Machine-learning estimates, not calculations

R-3m B6P(0001) on R-3c Al6Ge5(10-11) by ML-r2SCAN+rVV10 → separation work 2.83 J/m^2
β′-NbRu(111)/hexagonal dysprosium(10-10) by ML-r2SCAN+rVV10 → separation work 3.79 J/m^2